Estimates, from a fitted model

Each compound, then its ML-estimated melting point T_m [K]
MnSnF₄ is 818
TlS3 is 642
Pd3Sb2 is 1191
Ti₂Zr is 1720
LaSc is 1299
Pb₀.₄₃Cd₀.₅₇F₂ is 1095
Sc₂MgAlSe₄P is 1649
Al₂CrSe₄ is 1428
Ca0.51F2Sr0.49 is 1547
Ge3PdSe4 is 832
Ca₂ZnSn₂O₇ is 1891
Gd₃BS₆ (space group P2/m, no. 10) is 1627
SnPt₅ is 1612
Ho₀.₉₈Eu₀.₀₂S₀.₉₉O₀.₀₀₆ is 2518
GaClO is 1004
BaNa2Ca(PO4)2 is 1560
HgS₂ is 818
EuZnSiSe₄ is 1290
RbSrH₃N₂ is 755
ZnTi₂ is 1437
Sr₅Ge₂Sb₆ (space group C2/c, no. 15) is 1282
Sr₂CaBr₇ is 946
Te₀.₇₇Se₀.₂₃ (space group P3₁21, no. 152) is 672
Zn₃WO₆ is 1595